Learned estimates of DFT results for known or invented materials:

ML-DFT (r2SCAN) gives KCuBe₂(BO₃)₂F (P3̄1c, no. 163) a birefringence of 0.14.

ML-r²SCAN+U and HSE06 gives Ag₄Mn₂O₇ (Cmce, no. 64) a birefringence of 0.14.

ML-HSE06, on the structure from r²SCAN+U, of the electrons alone, at long wavelengths predicts that La₂NiS₄ (Cmce, no. 64) has a birefringence of 0.19.

ML-HSE06, on the structure from r²SCAN+U, of the electrons alone, at long wavelengths predicts that PbNi(BO₃)₂ (R3̄, no. 148) has a birefringence of 0.16.

ML-hybrid DFT (HSE06) predicts that K₂NiP₂O₇ (P1̄, no. 2) has a birefringence of 0.04.

ML-hybrid DFT (HSE06) gives BiMoF₆ (R3̄, no. 148) a birefringence of 0.03.

ML-hybrid DFT (HSE06) gives Eu₂HoNbO₆ (P2₁/c, no. 14) a birefringence of 0.04.

ML-hybrid DFT (HSE06) predicts that NaMn3O6 (P4) has a birefringence of 0.45.

ML-DFT (r2SCAN) predicts that barium tantalum oxynitride (R32, no. 155) has a birefringence of 0.35.

ML-HSEsol, of the electrons alone, at long wavelengths predicts that ZnGaTeSe (I2₁2₁2₁, no. 24) has a birefringence of 0.05.

ML-r²SCAN, of the electrons alone, at long wavelengths gives Na₂BaMgBr₆ (P2₁, no. 4) a birefringence of 0.02.

ML-hybrid DFT (HSE06) predicts that NaCu₂NbSe₄ (Ama2, no. 40) has a birefringence of 0.22.